Properties predicted by machine learning for real and hypothetical materials.

With ML-r2SCAN+rVV10 with HSE06 band edges, we obtain for the copper(100) [Fm-3m]/indium arsenide (100) [F-43m] contact (remark: this method failed a lab check) a Schottky barrier to the conduction band of -0.10 eV.
Calculations on the TaNi2(110) [I4/mmm]/calcium selenide (0001)A [P63mc] [4H polytype] contact with ML-r2SCAN+rVV10 with HSE06 band edges (remark: this method failed a lab check) yield a Schottky barrier to the conduction band of 1.31 eV.
Calculations on Im-3m K(110) on R-3m Sr3P2O8(0001) with ML-r2SCAN+rVV10 with HSE06 band edges (remark: this method failed a lab check) yield a Schottky barrier to the conduction band of 2.67 eV.
With ML-r2SCAN+rVV10 with HSE06 band edges, we obtain for P63/mmc Ru(0001) on P6322 SrTa4O11(10-12) (remark: this method failed a lab check) a Schottky barrier to the conduction band of 1.57 eV.
With ML-r2SCAN+rVV10 with HSE06 band edges, we obtain for the yttrium hexaboride (111) [Pm-3m]/indium monoselenide (0001) [P63/mmc] contact (remark: this method failed a lab check) a Schottky barrier to the conduction band of -0.35 eV.
With ML-r2SCAN+rVV10 with HSE06 band edges, we obtain for Pm-3m NbRh3(110) on P63/mmc AgCoO2(10-10) (remark: this method failed a lab check) a Schottky barrier to the conduction band of 1.13 eV.
Calculations on the silver(111) [Fm-3m]/zirconium triselenide (001) [P21/m] contact with ML-r2SCAN+rVV10 with HSE06 band edges (remark: this method failed a lab check) yield a Schottky barrier to the conduction band of 0.21 eV.
With ML-r2SCAN+rVV10 with HSE06 band edges, we obtain for Pm-3m PdCu3(111) on P42/nmc HfO2(101) (remark: this method failed a lab check) a Schottky barrier to the conduction band of 2.61 eV.